# Learned estimates of DFT results for real and hypothetical materials

According to ML-r2SCAN meta-GGA, SnAg2SrF8 (#10) has an elastic stiffness C11 of 70 GPa.